Learned estimates of DFT results for materials that may not exist.

Calculations on Sc2Pt on Ge (100) with ML-DFT (r2SCAN) yield an interface energy E_int of -0.26 J/m2.
With ML-DFT (r2SCAN), we obtain for monoclinic Ge3H11CNO4 (C2/c) a hole effective mass of 4.8 m₀.
With ML-r2SCAN+rVV10, we obtain for the (130) face of orthorhombic CrTiV (Cmcm) a WF of 3.92 eV.
With ML-DFT (r2SCAN), we obtain for C and N on each other's sites in CaCN2 (R-3m) (charge: 0) a total energy change on exchanging the positions of two nearby atoms of 3.04 eV.
Calculations on amorphous SiO2/HfO2 with a mixed-oxide dipole layer (50% Be, 50% Y) with ML-DFT (r2SCAN) (remark: a learned potential made the glass; this method failed a lab check; the HfO2 is largely crystalline) yield a threshold-voltage change (ΔVTH) of -0.192 V.
With ML-hybrid DFT (HSE06), we obtain for a missing F atom (v_F) in monoclinic Au2F8Zn (P21/c) (remark: further charges may be stable) a charge-state transition level (+/0) referenced to the VBM of 1.33 eV.
Calculations on the (031) face of orthorhombic Nb5Pd (Cmmm) with ML-DFT (r2SCAN) yield a WF of 3.98 eV.
Calculations on Fm-3m Al(110) on Pnma NdScO3(100) with ML-r2SCAN+rVV10 with HSE06 band edges (remark: this method failed a lab check; 4f levels left out) yield an electron barrier height of 1.99 eV.
With ML-r2SCAN with HSE06 band edges, we obtain for antisite Y on the W sublattice (Y_W) in orthorhombic O12W3Y2 (Pbcn) (remark: further charges may be stable) a charge-state transition level (0/-) referenced to the VBM of 3.20 eV.
Calculations on non-crystalline HfSiON (31.2 at.% Hf, 7.3 at.% Si, 30.8 at.% O and 30.8 at.% N) with ML-r2SCAN+rVV10 (remark: a learned potential made the glass) yield an energy of formation from the elements of -2.55 eV atom⁻¹.
With ML-r2SCAN+rVV10, we obtain for the (010) face of monoclinic BiNO (P21/c) a surface energy γ of 0.29 J/m2.
With ML-r2SCAN+rVV10, we obtain for Cr(110) on B-ended AlB2(0001) (aluminium diboride structure) (remark: this method failed a lab check) an interface separation energy of 4.75 J/m2.
Calculations on amorphous SiO2/HfO2 with an oxide layer of 75% C and 25% Ba with ML-DFT (r2SCAN) (remark: a learned potential made the glass; this method failed a lab check; the HfO2 is largely crystalline) yield a threshold-voltage change (ΔVTH) of -0.971 V.
Calculations on amorphous SiO2/HfO2 with a mixed-oxide dipole layer (75% W, 25% Ba) with ML-DFT (r2SCAN) (remark: a learned potential made the glass; this method failed a lab check; the HfO2 is largely crystalline) yield a threshold-voltage change (ΔVTH) of -0.631 V.
With ML-DFT (r2SCAN), we obtain for Ca2YPaO6 (R3m) a hole effective mass of 2.38 m₀.
With ML-DFT (r2SCAN), we obtain for MoSi2 on Cd2SeTe (001) an interface energy E_int of 1.93 J/m2.
With ML-DFT (r2SCAN), we obtain for the (20-1) face of monoclinic Mg8N5 (C2/m) a WF of 3.32 eV.
With ML-r2SCAN+rVV10, we obtain for tetragonal Ba8Bi5Te (P42/mbc) a bulk elastic modulus of 27.5 GPa.
Calculations on BaSi on BeTe (001) with ML-DFT (r2SCAN) yield an interface energy E_int of -1.10 J/m2.
With ML-hybrid DFT (HSE06), we obtain for N incorporated on the S sublattice (N_S) in monoclinic In2Li2S3Se (C2) (remark: further charges may be stable) a charge-state transition level (0/-) referenced to the VBM of 1.27 eV.
With ML-r2SCAN+rVV10, we obtain for amorphous Ti60Hf25La15 oxide (remark: a learned potential made the glass) an energy of formation from the elements of -3.51 eV atom⁻¹.
Calculations on Ni2Ge on diamond(110) with ML-DFT (r2SCAN) yield an interface energy E_int of 4.00 J/m2.
Calculations on amorphous Pt85Si15 with ML-DFT (r2SCAN) (remark: a learned potential made the glass) yield an energy of formation from the elements of -0.32 eV atom⁻¹.
With ML-hybrid DFT (HSE06), we obtain for the (10-10) face of hexagonal Ca2MnP2 (P63/mmc) (from the bulk band edges) a VBM depth below vacuum of 3.75 eV.